Machine-learning estimates, not calculations

| Compound | Functional | Remark | W_sep [J/m2] |
|---|---|---|---|
| LaPb3(100) with a Pt2Ge(10-11) overlayer | ML-estimated r2SCAN+rVV10 | - | 2.46 |
| KNbO3(100) with a Th(100) overlayer | ML-estimated r2SCAN+rVV10 | this method failed a lab check: work of separation | 0.66 |
| GaSb(110) with an AgGaTe2(110) overlayer | ML-estimated r2SCAN+rVV10 | - | 1.04 |
| Yb(111) with a bcc W(110) overlayer | ML-estimated r2SCAN+rVV10 | - | 2.87 |
| AlAs(110) with a Sc5Si3(10-10) overlayer | ML-estimated r2SCAN+rVV10 | this method failed a lab check: work of separation | 2.09 |
| CaTe(100) with a SiO2(001) [P41212] overlayer | ML-estimated r2SCAN+rVV10 | - | 1.11 |
| P6/mmm ThNi2(10-11) on R-3m Bi(0001) | ML-estimated r2SCAN+rVV10 | - | 1.38 |
| Pm-3m ScAl3(111) on R-3m Ba3P2O8(0001) | ML-estimated r2SCAN+rVV10 | this method failed a lab check: work of separation | 0.58 |
| Fm-3m LaTe(100) on I41/a BaAu2O4(112) | ML-estimated r2SCAN+rVV10 | this method failed a lab check: work of separation | 3.89 |
| TbTe(100) with a Pb(111) overlayer | ML-estimated r2SCAN+rVV10 | - | 0.72 |
| Si2N2O(010) with a hexagonal Co(0001) overlayer | ML-estimated r2SCAN+rVV10 | this method failed a lab check: work of separation | 2.33 |
| V(110) with a Co2B(211) overlayer | ML-estimated r2SCAN+rVV10 | - | 5.8 |
| Pm-3m ScAl3(110) on Fm-3m Cu(110) | ML-estimated r2SCAN+rVV10 | - | 3.11 |
| HfSe2(0001) with a Ta2Se(001) overlayer | ML-estimated r2SCAN+rVV10 | this method failed a lab check: work of separation | 0.41 |
| cubic GeTe(100) with a MgSiAs2(101) overlayer | ML-estimated r2SCAN+rVV10 | - | 0.81 |
| CuAl2(211) with an Al(111) overlayer | ML-estimated r2SCAN+rVV10 | - | 2.15 |
| CaO2(001) with a P(010) overlayer | ML-estimated r2SCAN+rVV10 | - | 1.37 |
| Fd-3m ScNi2(110) on Cmcm LaRh(010) | ML-estimated r2SCAN+rVV10 | - | 2.63 |
| Ce(111) on a SrMoO3(110) substrate | ML-estimated r2SCAN+rVV10 | this method has passed no lab check, and failed one on pairs that react | 2.89 |
| Cr3Si(100) with a Zr9S2(001) overlayer | ML-estimated r2SCAN+rVV10 | - | 4.11 |
| CaPtO3(110) with a Nb3Au(110) overlayer | ML-estimated r2SCAN+rVV10 | this method failed a lab check: work of separation | 5.25 |
| Re(0001) on a WC-terminated W2C(110) substrate | ML-estimated r2SCAN+rVV10 | this method has passed no lab check, and failed one on pairs that react | 5 |
| PtGeSe(100) with an InAs(100) overlayer | ML-estimated r2SCAN+rVV10 | - | 1.29 |
| CaIr2P2(0001) with a Ta4AlC3(0001) overlayer | ML-estimated r2SCAN+rVV10 | this method failed a lab check: work of separation | 3.68 |
| ZrPtGe(001) with a Pd7Se4(010) overlayer | ML-estimated r2SCAN+rVV10 | - | 2.69 |
| P6/mmm SrPd5(10-10) on P63/mmc AuSn(10-10) | ML-estimated r2SCAN+rVV10 | - | 3.25 |
| Te(10-10) with an YPt2(110) overlayer | ML-estimated r2SCAN+rVV10 | this method failed a lab check: work of separation | 1.91 |
| Na2S5(110) with an In(101) overlayer | ML-estimated r2SCAN+rVV10 | this method failed a lab check: work of separation | 0.38 |
| Sn(100) with a V8N(100) overlayer | ML-estimated r2SCAN+rVV10 | - | 3.19 |
| TlCl(110) with a Nb2Se(001) overlayer | ML-estimated r2SCAN+rVV10 | this method failed a lab check: work of separation | 0.52 |
| Fm-3m Ir(111) on Pnma ZrGe(001) | ML-estimated r2SCAN+rVV10 | - | 3.83 |
| Pm-3m ScAl3(110) on P-6m2 NbN(10-10) | ML-estimated r2SCAN+rVV10 | - | 2.77 |